Machine-learning estimates, not calculations

Task: estimate the ML-predicted r²SCAN+rVV10 result for Co2FeAl(111) [Fm-3m]/Pb3O4(110) [Pbam] (remark: this method failed a lab check: work of separation).
Answer: work of separation 2.2 J/m²

Q: What does ML-predicted r²SCAN+rVV10 give for AuSn(0001) [P63/mmc]/PdCu3(110) [Pm-3m]?
A: The work of separation is 2.9 J/m².

Q: What does ML-predicted r²SCAN+rVV10 give for Li3TaO4(001) [C2/c]/Cu2ZnSiTe4(001) [I-42m]?
A: The work of separation is 0.7 J/m².

Task: estimate the ML-predicted r²SCAN+rVV10 result for LaSb(100) [Fm-3m]/Ge(100) [Fd-3m] (remark: this method failed a lab check: work of separation).
Answer: work of separation 1.1 J/m²

Task: estimate the ML-predicted r²SCAN+rVV10 result for In(101) [I4/mmm]/Pd4S(100) [P-421c].
Answer: work of separation 2.9 J/m²

Q: What does ML-predicted r²SCAN+rVV10 give for Co(10-11) [P63/mmc]/MoSe2(0001) [P63/mmc] (remark: this method failed a lab check: work of separation)?
A: The work of separation is 1.1 J/m².

Q: What does ML-predicted r²SCAN+rVV10 give for TaRu(101) [P4/mmm]/ScPd3(110) [Pm-3m]?
A: The work of separation is 4 J/m².

Q: What does ML-predicted r²SCAN+rVV10 give for Ag(111) [Fm-3m]/LuNbO4(110) [C2/c] (remark: this method failed a lab check: work of separation)?
A: The work of separation is 0.8 J/m².

Q: What does ML-predicted r²SCAN+rVV10 give for P63/mmc TaS2(0001) on Pm-3m CuAu3(110)?
A: The work of separation is 1.3 J/m².

Task: estimate the ML-predicted r²SCAN+rVV10 result for Ni2In3(01-11) [P-3m1]/Ni3P(100) [I-4].
Answer: work of separation 2.7 J/m²

Task: estimate the ML-predicted r²SCAN+rVV10 result for MgPd(110) [Pm-3m]/Ni(100) [Fm-3m].
Answer: work of separation 3.3 J/m²

Task: estimate the ML-predicted r²SCAN+rVV10 result for F-43m DyNiSb(100) on Fm-3m SnTe(100).
Answer: work of separation 1.5 J/m²